Cs$_2$ErScS$_4$ (P$\bar{3}$m1) | ML-r2SCAN+rVV10 | electron effective mass 0.6 m_0